A fitted model's guesses for real and hypothetical materials.

With ML-r2SCAN with HSE06 band edges, we obtain for YCo3 on a 3C-SiC(110) substrate (remark: this method failed a lab check) a Schottky barrier to the valence band of 1.68 eV.